Values estimated by a neural network (not calculations).

Crystal	Space group	System	Method	Result
CsLaCdTe3	Cmcm, #63	K(Cd) defect	ML-r2SCAN, against HSE06's band edges	depth of the deepest CTL from the closest band edge 0.51 eV
Ti4Co3Al	R-3m, #166	-	ML-r2SCAN	ferromagnetic stabilization energy relative to the lowest competing magnetic order 19 meV per magnetic atom